# Learned estimates of DFT results for known or invented materials

Pd₅Cu₄Au (P4/mmm, No. 123) by ML-r²SCAN -> T_lum (film thickness 10 nm) 27.8 %
BaSrCaLa₂As₄ (P2, No. 3) by ML-r2SCAN+rVV10 -> highest long-wavelength LO phonon frequency ω_LO 213 1/cm
hexagonal BN(0001) on top of monoclinic ScNbO₄(110) by ML-r2SCAN+rVV10 -> interfacial dipole energy -0.22 eV
C₁₃H₁₁N₃O₂ (P-1, No. 2) by ML-r2SCAN+rVV10 shifted to the HSE06 gap -> birefringence at 589 nm 0.71
Ba₂SrIn₂As₄ (C2/m, No. 12) by ML-r2SCAN+rVV10 -> elastic anisotropy index Aᵁ 0.60
CaCu₄Ga₄ (I4/m, No. 87) by ML-r²SCAN -> spectral reflectance R(λ) at 633 nm 64.9 %
Y₂Co₃PtP₄ (P-4m2, No. 115) by ML-r²SCAN -> C44 95.8 GPa
Cs₂KHg₂F₇ (I4/mmm, No. 139) by ML-r2SCAN shifted to the HSE06 gap -> α_dir(589 nm) 0.0 per μm